Rb₃Au₂Br (I4/mmm), Mg-for-Rb substitution (Mg_Rb) by an ML model of the study of a defect (r²SCAN, against HSE06's band edges, with one trapped carrier's self-interaction removed) (remark: further charges may be stable) => defect formation energy at mid-gap under the most favorable growth conditions 1.11 eV